Neural-network predictions for materials that may not exist:

formula, space group, theory, bulk over shear modulus
orthorhombic PdMnS4, "Imma, no. 74", ML-r²SCAN, 1.82
triclinic SnAgEr3As4S12, "P1, no. 1", ML-r²SCAN, 1.93
cubic Ca4SiAs4, "P-43n, no. 218", ML-r2SCAN+rVV10, 1.60
hexagonal Au3RhPdBa, "P-6m2, no. 187", ML-r²SCAN, 2.74